A fitted model's guesses for real and hypothetical materials (not simulated directly)

Crystal  Space group  Case  Method  Median lifetime (heat carriers) [ps]
Pr<sub>3</sub>Cu<sub>3</sub>Sb<sub>4</sub>  I-43d, No. 220  at a temperature of 300 K  ML-r2SCAN meta-GGA  11.2
BiAlTeO<sub>6</sub>  P-31c, No. 163  at a temperature of 300 K  ML-r2SCAN meta-GGA  11.0